Estimates from a network trained on simulations for real and hypothetical materials (not calculations):

With ML-r2SCAN meta-GGA, we obtain for Y4GeN3 [No. 194] a bulk modulus K of 134 GPa.

With ML-r2SCAN meta-GGA, we obtain for Cu4Ti7S16 [No. 160] a bulk modulus K of 79 GPa.

Calculations on ScZr2Cu [No. 99] with ML-r2SCAN meta-GGA yield a bulk modulus K of 90 GPa.

Calculations on Sr6Al3Ga3Cl4O13 [No. 155] with ML-r2SCAN meta-GGA yield a bulk modulus K of 81 GPa.

With ML-r2SCAN meta-GGA, we obtain for Na4Sr6TeS3F8 [P4/mmm] a bulk modulus K of 52 GPa.

With ML-DFT (PBEsol), we obtain for Nb3V4Cr2C3 [P3m1] a bulk modulus K of 240 GPa.

Calculations on CsRb2Mg2Cl7 [No. 41] with ML-r2SCAN+rVV10 yield a bulk modulus K of 25 GPa.

Calculations on Y8CrCo15 [R-3m] with ML-r2SCAN meta-GGA yield a bulk modulus K of 105 GPa.

With ML-r2SCAN meta-GGA, we obtain for K3Ca2Gd3SnCl18 [No. 63] a bulk modulus K of 22 GPa.

With ML-r2SCAN meta-GGA, we obtain for LaThCo4 [No. 47] a bulk modulus K of 94 GPa.

With ML-r2SCAN meta-GGA, we obtain for Sc4Al4TeO13 [No. 23] a bulk modulus K of 176 GPa.

With ML-r2SCAN+rVV10, we obtain for K6La3U4Tl2AgS16 [No. 156] a bulk modulus K of 42 GPa.

Calculations on Cs6SiS4 [No. 186] with ML-r2SCAN meta-GGA yield a bulk modulus K of 14 GPa.

Calculations on Mo7Ge [No. 167] with ML-r2SCAN meta-GGA yield a bulk modulus K of 257 GPa.

Calculations on SrNiSn [No. 14] with ML-r2SCAN meta-GGA yield a bulk modulus K of 50 GPa.

Calculations on Ba5Cu6S8O32 [No. 11] with ML-r2SCAN+rVV10 yield a bulk modulus K of 58 GPa.

Calculations on Y3AuIn3Sn2 [Pc] with ML-r2SCAN meta-GGA yield a bulk modulus K of 69 GPa.

With ML-r2SCAN meta-GGA, we obtain for K2La2ScAl8Ag4 [No. 191] a bulk modulus K of 49 GPa.

Calculations on PtAs [No. 166] with ML-DFT (PBEsol) yield a bulk modulus K of 135 GPa.

Calculations on Ag2CdGeS4 [Pc] with ML-r2SCAN meta-GGA yield a bulk modulus K of 58 GPa.

With ML-DFT (PBEsol), we obtain for LiHf2N3 [No. 164] a bulk modulus K of 154 GPa.

With ML-r2SCAN meta-GGA, we obtain for Ca14B3Pd [No. 2] a bulk modulus K of 21 GPa.

With ML-r2SCAN meta-GGA, we obtain for Sn4Pd4RuAu16 [No. 63] a bulk modulus K of 137 GPa.

With ML-DFT (PBEsol), we obtain for Li7ZnNi8H18 [No. 69] a bulk modulus K of 102 GPa.